Machine-learning estimates, not calculations

compound  theory  separation work [J m⁻²]
Pm-3n V3Si(100) on P63/mmc Ti3Al(10-10)  ML-predicted r2SCAN+rVV10  4.6
CuMnAs(001) on top of Ir₃Si₄(100)  ML-predicted r2SCAN+rVV10  3.4